Machine-learning estimates, not calculations

baddeleyite (ZrO2), complex of substitutional I on the O sublattice and Sn substituting for Zr / estimated HSE06 / neutral binding energy: 1.11 eV
wurtzite BeO (space group P63mc), vacancy of O next to interstitial N / ML-HSE06 / binding energy with the Fermi level at mid-gap: 3.44 eV